Estimated by a model fitted to DFT

2H-tungsten diselenide, P_Se-Si_W; ML-HSE06 hybrid DFT (remark: shallow levels aren't counted); transition level below conduction band (-1/-2): 0.47 eV
θ-aluminum oxide (No. 12), C_O-Fe_i; ML-estimated HSE06 hybrid DFT; binding energy (positive if they attract) (C_O(-1) + Fe_i(+1) → C_O–Fe_i(0)): 1.89 eV
monoclinic ordered Hf0.5Zr0.5O2 (No. 7), Fe_Hf-Ta_Hf, an ordered alloy; estimated HSE06 hybrid DFT; binding energy (positive if they attract) (Fe_Hf(+1) + Ta_Hf(+1) → Fe_Hf–Ta_Hf(+2)): -0.08 eV
monoclinic zirconium dioxide, C_i diffusion, +2 charge state; ML-estimated r2SCAN meta-GGA; migration barrier: 1.31 eV